Surrogate-model predictions

We ran ML-estimated hybrid DFT (HSE06) on interstitial K next to interstitial Ni in monoclinic HfO2 (P21/c) (remark: shallow levels aren't counted) and found that its (+4/+3) defect level below the bottom of the conduction band is 4.93 eV.
When a copper–iron defect pair (Cu_i–Fe_Al) in sapphire (alumina) is calculated with ML-predicted hybrid DFT (HSE06) (remark: shallow levels aren't counted), the (0/−1) defect level below the bottom of the conduction band is 1.45 eV.
We ran surrogate hybrid DFT (HSE06) on a lithium–beryllium defect pair (Li_Zn–Be_Zn) in zincite (zinc oxide) (remark: shallow levels aren't counted) and found that its (0/−1) defect level below the bottom of the conduction band is 1.91 eV.
We ran ML-estimated hybrid DFT (HSE06) on a manganese–yttrium defect pair (Mn_i–Y_Ga) in beta-gallium oxide (C2/m) (remark: shallow levels aren't counted) and found that its (+2/+1) defect level below the bottom of the conduction band is 1.59 eV.